Neural-network predictions for real and hypothetical materials (not calculations):

ML-PBEsol run on Mg₂Zr₄Si₃O₁₆ (space group P2₁) finished: static εr = 14.1
ML-r²SCAN run on CsCdF₃ (space group Pnma) finished: static εr = 8.3
ML-r²SCAN run on CuMg₂AlSe₄ (space group I-42m) finished: static εr = 7.6
ML-r2SCAN0 run on BaSrIrTaO₆ (space group F-43m) finished: static εr = 18.6
ML-r2SCAN+rVV10 and PBEsol run on CsCeTe₄ (space group P4/nbm) finished: static εr = 13.7
ML-HSE06 run on CaSO₄ (space group C2/m) finished: static εr = 6.48
ML-r2SCAN+U+rVV10 and HSE06 run on Rb2FeCl4 (space group P21) finished: static εr = 6.12
ML-r²SCAN run on Hg₃Mo₂O₉ (space group Ima2) finished: static εr = 12.1